{"compound": "ZrTa3O4", "space_group": "Pm-3m", "method": "ML-r²SCAN", "AU": 1.15}
{"compound": "NbRhSnO₆", "space_group": "C2", "method": "ML-r²SCAN", "AU": 1.17}
{"compound": "Nd₆Ge₃SeS₂", "space_group": "R-3m", "method": "ML-r²SCAN", "AU": 0.84}
{"compound": "CuCr₄Y₄Se₁₀", "space_group": "Pbam", "method": "ML-r²SCAN", "AU": 0.196}
{"compound": "MoHf₃B₄", "space_group": "F-43m", "method": "ML-r²SCAN", "AU": 0.098}
{"compound": "MgCsPS₄", "space_group": "Pnma", "method": "ML-r²SCAN+rVV10", "AU": 2.58}
{"compound": "AuGe", "space_group": "Pnma", "method": "ML-r²SCAN", "AU": 2.01}
{"compound": "DySr₅Ba₆", "space_group": "Immm", "method": "ML-r²SCAN", "AU": 3.1}